According to ML-r2SCAN, tetragonal ScGa6Cu2Pd27 (space group P4/mmm) has an absorption cross section per particle volume (C_abs/V) for a small sphere immersed in water, 400 to 700 nm of 14.6 μm²/μm³.